Surrogate-model predictions

Task: estimate the ML-estimated r2SCAN+rVV10 result for a NaCl-type GdSb(100)/cubic PbSe(110) junction (remark: this method failed a lab check: work of separation).
Answer: work of separation 0.9 J m-2

Q: What does ML-estimated r2SCAN+rVV10 give for an orthorhombic Pt<sub>2</sub>Ge<sub>3</sub>(201)/β-CdUO<sub>4</sub>(010) junction (remark: this method failed a lab check: work of separation)?
A: The work of separation is 1 J m-2.

Task: estimate the ML-estimated r2SCAN+rVV10 result for a tetragonal Mo<sub>5</sub>Si<sub>3</sub>(110)/tetragonal Nb<sub>5</sub>Si<sub>3</sub>(100) junction.
Answer: work of separation 4.1 J m-2

Task: estimate the ML-estimated r2SCAN+rVV10 result for a B2 PrHg(110)/hexagonal Ru(10-11) junction.
Answer: work of separation 3.5 J m-2

Task: estimate the ML-estimated r2SCAN+rVV10 result for a cubic TbHg(110)/cubic YIr<sub>2</sub>(110) junction.
Answer: work of separation 3.6 J m-2

Q: What does ML-estimated r2SCAN+rVV10 give for an orthorhombic V<sub>3</sub>B<sub>4</sub>(001)/tetragonal Co<sub>2</sub>B(110) junction?
A: The work of separation is 5.1 J m-2.

Task: estimate the ML-estimated r2SCAN+rVV10 result for Pnma LaYO3(100) on Cmc21 BaMgF4(010).
Answer: work of separation 1 J m-2

Task: estimate the ML-estimated r2SCAN+rVV10 result for an orthorhombic Ca<sub>3</sub>SiO(100)/monoclinic MgV<sub>2</sub>O<sub>6</sub>(001) junction.
Answer: work of separation 1.9 J m-2